Surrogate-model predictions

surrogate HSE predicts that the complex formed by a substitutional B impurity at the In site and an In-site vacancy in CuAu-type GaInAs$_{2}$ (alloy in an ordered configuration) (remark: shallow levels aren't counted) has a transition level below conduction band (-1/-2) of 0.2 eV.
ML-predicted r²SCAN gives Sb migration by the interstitial mechanism in CdTe (F-43m) (zinc-blende, charge +5) a migration barrier of 1.58 eV.
ML-predicted HSE predicts that the complex formed by the Cr interstitial and the K interstitial in B3 AlAs has a binding energy (positive if they attract) (Fermi level at the conduction band's bottom) of 0.29 eV.
estimated HSE gives the complex formed by a substitutional Ti impurity at the Hf site and a substitutional W impurity at the Hf site in ferroelectric orthorhombic HfO$_{2}$ a binding energy (positive if they attract) (Ti_Hf(-2) + W_Hf(-6) → Ti_Hf–W_Hf(-8)) of -1.3 eV.
estimated HSE predicts that the complex formed by a substitutional Li impurity at the W site and antisite W on the S sublattice in 2H-WS$_{2}$ (P6$_{3}$/mmc, no. 194) (remark: shallow levels aren't counted) has a transition level above valence band (0/-1) of 0.34 eV.
surrogate r²SCAN gives As migration by the vacancy mechanism in YF3 (Pnma) (orthorhombic, on F's site, paired with a vacancy of F, charge +1) a migration barrier of 1.45 eV.
ML-r²SCAN predicts that the P–vacancy pair moving on the C sublattice in rocksalt TaC (Fm$\bar{3}$m, no. 225) has a migration barrier of 3.77 eV.
ML-HSE gives the complex formed by a Ga interstitial and the Li interstitial in α-GaN (remark: shallow levels aren't counted) a transition level above valence band (+4/+2) of 1.54 eV.